Machine-learning estimates, not calculations

rhombohedral Ti5Al2C3 (0001)/trigonal MgO2H2 (0001) stack
functional: surrogate r2SCAN+rVV10
remark: this method failed a lab check: work of separation
interfacial work of separation: 0.9 J/m2

hexagonal Pt2B (0001)/tetragonal WSi2 (101) stack
functional: surrogate r2SCAN+rVV10
interfacial work of separation: 3.89 J/m2

cubic TiW (111) [bcc (111)]/tetragonal CrO2 (101) stack
functional: surrogate r2SCAN+rVV10
interfacial work of separation: 5.19 J/m2

Ca (001) on ZrSiO4 (100)
functional: surrogate r2SCAN+rVV10
remark: this method failed a lab check: a work of adhesion's change between two substrates
interfacial work of separation: 1.36 J/m2

Co (0001) on brookite-structured TiO2 (001)
functional: surrogate r2SCAN+rVV10
remark: this method failed a lab check: a work of adhesion's change between two substrates
interfacial work of separation: 1.56 J/m2

trigonal SiTe2 (0001)/orthorhombic ScAlN2 (010) [wurtzite (10-10)] stack
functional: surrogate r2SCAN+rVV10
remark: this method failed a lab check: work of separation
interfacial work of separation: 0.96 J/m2

I41md TaAs(101) on Pm-3n V3Sn(111)
functional: surrogate r2SCAN+rVV10
interfacial work of separation: 3.82 J/m2

bcc Na (110)/tetragonal Ta5Si3 (211) stack
functional: surrogate r2SCAN+rVV10
interfacial work of separation: 1.35 J/m2

C15 MgCu2 (100)/orthorhombic ScGe (010) stack
functional: surrogate r2SCAN+rVV10
interfacial work of separation: 2.03 J/m2

rhombohedral ZnSnF6 (01-12)/hexagonal GaN (10-10) stack
functional: surrogate r2SCAN+rVV10
interfacial work of separation: 0.83 J/m2

Ba(110) on TiSi(001) (FeB structure)
functional: surrogate r2SCAN+rVV10
remark: this method has passed no lab check, and failed one on pairs that react
interfacial work of separation: 1.55 J/m2

L21 Co2MnSn (111)/cubic LaCd (111) stack
functional: surrogate r2SCAN+rVV10
interfacial work of separation: 3.2 J/m2

TiAl(101) on RuB2(110) (ruthenium diboride structure)
functional: surrogate r2SCAN+rVV10
remark: this method has passed no lab check, and failed one on pairs that react
interfacial work of separation: 4.3 J/m2

tetragonal ZrSiSe (001)/hexagonal C (0001) stack
functional: surrogate r2SCAN+rVV10
interfacial work of separation: 0.34 J/m2

cubic ScAl3 (110)/tetragonal FePd (001) stack
functional: surrogate r2SCAN+rVV10
interfacial work of separation: 3.89 J/m2

D03 Fe3Al (100)/monoclinic Al2O3 (100) stack
functional: surrogate r2SCAN+rVV10
remark: this method failed a lab check: work of separation
interfacial work of separation: 1.45 J/m2